Values estimated by a neural network for real and hypothetical materials (not calculations)

We ran ML-r2SCAN meta-GGA on CaMgAuIr (F$\bar{4}$3m) and found that its reflectivity for light of wavelength 450 nm is 61 %.

We ran ML-r2SCAN meta-GGA on Y2Pd4GaAs3 (P-4m2) and found that its reflectivity for light of wavelength 450 nm is 45 %.

We ran ML-r2SCAN+rVV10 on C$_{32}$H$_{36}$Ir$_2$ (P$\bar{1}$) and found that its predicted E$_g$ (direct) is 1.4 eV.

We ran ML-r2SCAN meta-GGA on LaMg$_2$GaSi (I4mm) (remark: probably metallic, and in good metals electrons carry most of the heat) and found that its minimum lattice thermal conductivity is 0.83 W m-1 K-1.